ML estimates for materials that may not exist (not simulated directly).

| Compound | Symmetry | Method | Reflectance in the transparent region below the gap |
|---|---|---|---|
| Pb2Hf3O8 | No. 4 | ML-DFT-HSE06 | 0.132 |
| CaBi2SiO6 | No. 132 | ML-DFT-HSE06 | 0.139 |
| SrTiF6 | No. 148 | ML-DFT-HSE06 | 0.0316 |
| Ca4LaTiNb3O15 | No. 156 | ML-DFT-HSE06 | 0.130 |
| Ag2CdSnS4 | Pmn21 | ML-r2SCAN and r2SCAN+rVV10 | 0.194 |
| SrNa2Te2 | No. 164 | ML-DFT-HSE06 | 0.133 |
| Cs7SiBi7O23 | No. 4 | ML-r2SCAN and HSE06 | 0.087 |
| CrBiO5 | No. 15 | ML-DFT-HSE06 | 0.149 |
| Be2AsP3 | Pm | ML-DFT-HSE06 | 0.247 |
| K2CuO2 | Immm | ML-DFT-HSE06 | 0.077 |
| SrAg2SiTe4 | No. 23 | ML-DFT-HSE06 | 0.235 |
| Zr4Cu4O4Se3S | No. 99 | ML-DFT-HSE06 | 0.242 |